Machine-learning estimates, not calculations

| compound | method | remark | work of separation [J/m^2] |
|---|---|---|---|
| RbN₃(001) [I4/mcm] grown on RbF(100) [Fm3̄m] | ML-estimated r²SCAN+rVV10 | - | 0.17 |
| Ti(0001) [P6₃/mmc] grown on TaGe₂(0001) [P6₂22] | ML-estimated r²SCAN+rVV10 | - | 4.87 |
| PbClF(001) [P4/nmm] grown on RuSe₂(100) [Pa3̄] | ML-estimated r²SCAN+rVV10 | - | 0.89 |
| Pm-3n V3Si(110) on P21/m MoTe2(001) | ML-estimated r²SCAN+rVV10 | - | 2.2 |
| BaO(100) [Fm3̄m] grown on GaO₂H(100) [Pnma] | ML-estimated r²SCAN+rVV10 | - | 0.83 |
| Sr₄P₂O(001) [I4/mmm] grown on MgCO₃(101̄4) [R3̄c] | ML-estimated r²SCAN+rVV10 | - | 0.64 |
| Zr(0001)/thortveitite-structured Y₂Si₂O₇(110) interface | ML-estimated r²SCAN+rVV10 | this method failed a lab check: a work of adhesion's change between two substrates | 1.68 |
| Imm2 Cu2SnTe3(010) on P4/mmm CuAu(101) | ML-estimated r²SCAN+rVV10 | - | 1.2 |